# Predictions of a model fitted to DFT for possibly hypothetical materials

At the ML-r2SCAN level, HfTc3O8 in Cm, no. 8 shows an estimated E_g of 0.8 eV.